Surrogate-model predictions

surrogate r2SCAN run on GeO2, S_O-V_O pair with charge 0, rutile finished: migration barrier = 3.63 eV
estimated r2SCAN run on ZnTe in F-43m, Si substituting Zn and migrating via a Zn vacancy carrying total charge -2, zinc-blende finished: migration barrier = 1.64 eV
ML-estimated r2SCAN run on zinc-blende ZnSe, W in interstitial configuration carrying total charge 0 finished: migration enthalpy = 1.11 eV
surrogate r2SCAN run on BeO in P63mc, palladium migration by the interstitial mechanism, wurtzite, charge +1 finished: diffusion barrier = 0.98 eV